ML estimates for possibly hypothetical materials (not calculations)

an ML model of the study of adsorption in HSE06 (starting from r2SCAN's structures) run on MgNpAl5Cu [No. 1], (010) face finished: energy of adsorption of CO from the Heyd–Scuseria–Ernzerhof (HSE06) functional = -1.0 eV
ML-DFT (r2SCAN) run on silicon-tellurium-sulfur glass (16 at.% Si, 68 at.% Te and 16 at.% S) (remark: a learned potential made the glass) finished: ε(0) = 20